Surrogate-model predictions for known or invented materials (not simulated directly).

Within ML-r2SCAN+rVV10, the neutral point defect V_Cu in HgCu2SbSe4 [I-42m] (Cu-rich regime) is found to have a formation energy of 0.36 eV.